{"compound": "amorphous SiO2/HfO2 with an oxide layer of 75% Ac and 25% Rb", "method": "ML-DFT (r2SCAN)", "remark": "a learned potential made the glass; this method failed a lab check; the HfO2 is largely crystalline", "threshold shift [V]": -0.96}